Machine-learning estimates, not calculations

A pair made of a La-on-Zn substitution and the O vacancy in InGaZnO4 (P2/m) (an ordered alloy) was studied in ML-predicted HSE, where its binding energy of the complex (neutral defects, > 0 is attractive) equals 0.26 eV.